Pd₃Tc/HfSiO₄ interface by ML-r²SCAN (remark: a learned potential made the glass; this method failed a lab check) -> WF_eff 4.84 eV
crystalline Ti₃HfN₄/ZrO₂ interface, with 7 interfacial O atoms per nm² by ML-r²SCAN (remark: a learned potential made the glass; this method failed a lab check) -> WF_eff 4.95 eV
BaTi/Al₂O₃ interface by ML-r²SCAN (remark: a learned potential made the glass; this method failed a lab check) -> WF_eff 3.24 eV
Lu₃Ni/ZrO₂ interface by ML-r²SCAN (remark: a learned potential made the glass; this method failed a lab check) -> WF_eff 3.57 eV
largely disordered AgOs/HfO₂ interface by ML-r²SCAN (remark: a learned potential made the glass; this method failed a lab check) -> WF_eff 4.17 eV
crystalline CoN/HfO₂ interface by ML-r²SCAN (remark: a learned potential made the glass; this method failed a lab check) -> WF_eff 4.44 eV
crystalline ScNb on amorphous HfSiO4 with 7 O/nm² between them by ML-r²SCAN (remark: a learned potential made the glass; this method failed a lab check) -> WF_eff 3.71 eV
BeTi/HfSiO₄ interface by ML-r²SCAN (remark: a learned potential made the glass; this method failed a lab check) -> WF_eff 3.90 eV
AgSn/HfO₂ interface by ML-r²SCAN (remark: a learned potential made the glass; this method failed a lab check) -> WF_eff 4.22 eV
Pb₃Os/Al₂O₃ interface, with 4.5 interfacial O atoms per nm² by ML-r²SCAN (remark: a learned potential made the glass; this method failed a lab check) -> WF_eff 4.59 eV
Mo3Ti on amorphous Al2O3 with 2 O/nm² between them by ML-r²SCAN (remark: a learned potential made the glass; this method failed a lab check) -> WF_eff 4.07 eV
crystalline NbZrC₂/ZrO₂ interface, with 2 interfacial O atoms per nm² by ML-r²SCAN (remark: a learned potential made the glass; this method failed a lab check) -> WF_eff 3.97 eV
crystalline Pt3Ru on amorphous HfO2 by ML-r²SCAN (remark: a learned potential made the glass; this method failed a lab check) -> WF_eff 5.18 eV
Ca₃Sc/HfO₂ interface by ML-r²SCAN (remark: a learned potential made the glass; this method failed a lab check) -> WF_eff 3.24 eV
largely disordered Ca₃Mo/SiO₂ interface by ML-r²SCAN (remark: a learned potential made the glass; this method failed a lab check) -> WF_eff 2.95 eV
crystalline PtC/HfSiO₄ interface, with 7 interfacial O atoms per nm² by ML-r²SCAN (remark: a learned potential made the glass; this method failed a lab check) -> WF_eff 5.41 eV
Pd₃Tl/HfSiO₄ interface, with 7 interfacial O atoms per nm² by ML-r²SCAN (remark: a learned potential made the glass; this method failed a lab check) -> WF_eff 6.05 eV
FePt/ZrO₂ interface by ML-r²SCAN (remark: a learned potential made the glass; this method failed a lab check) -> WF_eff 4.74 eV
PbTi/Al₂O₃ interface by ML-r²SCAN (remark: a learned potential made the glass; this method failed a lab check) -> WF_eff 4.08 eV
crystalline TiWN₂/HfO₂ interface, with 4.5 interfacial O atoms per nm² by ML-r²SCAN (remark: a learned potential made the glass; this method failed a lab check) -> WF_eff 4.89 eV
Mo₃Ir/HfO₂ interface, with 4.5 interfacial O atoms per nm² by ML-r²SCAN (remark: a learned potential made the glass; this method failed a lab check) -> WF_eff 4.46 eV
LuPt/HfO₂ interface by ML-r²SCAN (remark: a learned potential made the glass; this method failed a lab check) -> WF_eff 3.53 eV
SnTi/Al₂O₃ interface by ML-r²SCAN (remark: a learned potential made the glass; this method failed a lab check) -> WF_eff 4.12 eV
MgSc/SiO₂ interface by ML-r²SCAN (remark: a learned potential made the glass; this method failed a lab check) -> WF_eff 3.34 eV